Estimates, from a fitted model

Columns: ML-estimated Youngs modulus [GPa]; ML-estimated shear modulus G [GPa]; ML-estimated enthalpy of formation [eV atom⁻¹]; ML-estimated Debye temperature [K]; ML-estimated bulk modulus B [GPa]
Sm0.66Gd0.34Mn2Ge2: 140, 59, -0.56, 349, 92
Zr0.2Nb0.8C: 470, 200, -0.81, 769, 276
Ti0.98In0.02: 120, 46, -0.04, 402, 104
Ti6RuGeC4: 310, 130, -0.88, 622, 186
GeB2W5: 390, 150, -0.20, 404, 321
Re3C2: 545, 230, -0.10, 493, 400
Tc1.4Cl0.6O7: 23, 9, -0.90, 225, 15.7
ScNbTaTiZrC5: 430, 180, -0.92, 652, 233
Ba0.42Ni4Sb9.76Sn2.24: 110, 42, -0.25, 253, 78
La0.2Ce0.8B6.2: 290, 120, -0.55, 694, 174
GdNiGe6: 110, 42, -0.38, 300, 89
Ni0.87Cr0.13: 240, 90, 0.00, 475, 194
Gd0.84Lu0.16: 56, 23, -0.09, 174, 38.7
LaGd: 44, 18, -0.05, 154, 31.6
V6Fe7: 200, 80, -0.16, 464, 170
Mg3Bi0.294Sb1.5Te0.01As0.196: 41, 16, -0.50, 222, 43.4
Ta0.54Mn2.46: 230, 90, -0.09, 399, 156
C14.7N0.3H17: 12, 4.9, 0.03, 299, 9.1
Ba0.92Ni4Sb5.85Si6.15: 130, 53, -0.31, 342, 95
Ti0.8Hf0.2Ge: 210, 80, -0.70, 443, 135
BaTa2N4: 200, 78, -1.26, 351, 142
AlNb6SiC4: 320, 130, -0.64, 551, 211
Ag3Ge: 80, 28, 0.03, 223, 98
TiZnP2Os2: 230, 90, -0.60, 353, 207
hexagonal Ta0.33Fe0.432Co0.018Al0.22 [No. 194]: 270, 100, -0.30, 398, 205
Mn5Si0.68P0.32B2: 280, 120, -0.41, 588, 166
Al2Mn: 180, 72, -0.22, 527, 97
Fe6Au7: 130, 47, 0.06, 234, 144
Mg0.95Al0.05B2: 270, 120, -0.23, 1024, 145
orthorhombic CdZrSe3 [No. 62]: 58, 23, -1.17, 212, 52
Lu2V2C3O: 290, 120, -1.22, 477, 194
Rb2TeC2: 25, 10, -0.28, 159, 20.5